The point defect Zr_Ho in cesium holmium zinc telluride (CsHoZnTe₃) (Cmcm) was studied in ML-r2SCAN+rVV10 with HSE06 band edges (remark: further charges may be stable; 4f levels left out), where its (+1/0) thermodynamic transition level above the valence band edge equals 1.15 eV.
Within ML-HSE06, the point defect Naᵢ in vanadium pentoxide (Cmcm) (remark: further charges may be stable) is found to have a (+1/0) thermodynamic transition level above the valence band edge of 3.02 eV.
Within ML-r2SCAN with HSE06 band edges, the point defect N_O in ordered In₁.₅Al₀.₅O₃ (R3̄) (remark: further charges may be stable) is found to have a (+1/0) thermodynamic transition level above the valence band edge of 1.20 eV.
Within ML-HSE06, the point defect Ca_O in ordered AgIn₀.₅Al₀.₅O₂ (P3̄m1) (remark: further charges may be stable) is found to have a (+1/0) thermodynamic transition level above the valence band edge of 1.59 eV.
The point defect Oᵢ in barium bismuth oxide (BaBi₄O₇) (Pmn2₁) was studied in ML-HSE06 (remark: further charges may be stable), where its (+1/0) thermodynamic transition level above the valence band edge equals 0.81 eV.
Si on N's site in Ga3AlN4 (Pm) was studied in ML-r2SCAN with HSE06 band edges (remark: further charges may be stable), where its (+1/0) thermodynamic transition level above the valence band edge equals 1.59 eV.
The point defect Sr_K in potassium gold phosphide (K₂AuP) (Cmcm) was studied in ML-r2SCAN+rVV10 with HSE06 band edges (remark: further charges may be stable), where its (+1/0) thermodynamic transition level above the valence band edge equals 1.46 eV.
The point defect Mn_Pa in lithium manganese protactinium selenide (Li₃Mn₂PaSe₆) (Pmma) was studied in ML-r2SCAN with HSE06 band edges (remark: further charges may be stable), where its (+1/0) thermodynamic transition level above the valence band edge equals 0.26 eV.
Within ML-r2SCAN with HSE06 band edges, the point defect F_O in C₁₂H₁₇N₃O₂S (Pc) (remark: further charges may be stable) is found to have a (+1/0) thermodynamic transition level above the valence band edge of 1.26 eV.
The point defect As_Se in La₂Ag₂O₂TeSe (P4mm) was studied in ML-r2SCAN with HSE06 band edges (remark: further charges may be stable), where its (+1/0) thermodynamic transition level above the valence band edge equals 0.21 eV.
Within ML-HSE06, La on Sr's site in Sr2ICl3 (R-3m) (remark: further charges may be stable) is found to have a (+1/0) thermodynamic transition level above the valence band edge of 4.51 eV.
The point defect Ni_Zn in ordered ZnTe₀.₅Se₀.₅ (R3m) was studied in ML-r2SCAN+rVV10 with HSE06 band edges (remark: further charges may be stable), where its (+1/0) thermodynamic transition level above the valence band edge equals 0.01 eV.
Within ML-r2SCAN with HSE06 band edges, the point defect Sn_In in calcium indium sulfide (Cccm) (remark: further charges may be stable) is found to have a (+1/0) thermodynamic transition level above the valence band edge of 2.32 eV.
The point defect P_B in Ca₃GdB₃O₉ (P1̄) was studied in ML-DD-RSH-CAM (remark: further charges may be stable), where its (+1/0) thermodynamic transition level above the valence band edge equals 4.59 eV.
Within ML-r2SCAN+rVV10 with HSE06 band edges, the point defect V_S in magnesium sulfide (P1̄) (remark: further charges may be stable) is found to have a (+1/0) thermodynamic transition level above the valence band edge of 2.45 eV.
The point defect Nd_Gd in potassium gadolinium hafnium oxide (KGdHfO₄) (P4̄2₁m) was studied in ML-HSE06 (remark: further charges may be stable; 4f levels left out), where its (+1/0) thermodynamic transition level above the valence band edge equals 0.66 eV.